At the ML-r²SCAN level, Si26.4Zr9.7O47.3N16.6 glass (remark: a learned potential made the glass) shows an εs of 9.